Every entry in this file is a machine-learned estimate of what the listed functional would return, not a calculated or measured result. Some random noise has been added.

When the nearest-neighbour configuration of C at a site normally held by W and a single Ta atom replacing W in monolayer WSe2 is treated with ML-predicted HSE06, the neutral binding energy (referenced to the two isolated neutral defects, positive if pairing is favoured) is about 0.9 eV.
At the ML-predicted HSE06 level, the neutral-pair binding energy for the Zn_Si substitutional defect paired with Na substituting for Si at nearest-neighbour distance in SiGe (F-43m) is 1.0 eV.
Modelling one Li atom in an interstitial position directly beside a single Li interstitial in InP with ML-predicted HSE06, one finds that the defect-pair binding energy (all species neutral, positive for attraction) is 0.8 eV.
Method: ML-predicted r2SCAN+rVV10; property: work of adhesion (energy per area to part the interface into relaxed surfaces, leaving the impurity where the energy is lower); structure: AlF3(01-12) (rhombohedral trifluoride structure) coated with W(110), with B at an areal density of 4.2 nm^-2 at the boundary (remark: this method failed a lab check: a work of adhesion's change between two substrates); value: 0.5 J/m2.
Within the ML-predicted r2SCAN approximation, the interfacial dopant segregation energy for the Nb interstitial at the interface of SiGe(110) with an overlayer of Ba (bcc) (remark: an idealized interface) takes the value about -1.6 eV.
With ML-predicted HSE06, the incremental binding energy (separate cluster and interstitial minus the combined complex, all neutral) for the vacancy-centred Se3V cluster in germanium with the Pt interstitial attached is 1.61 eV.
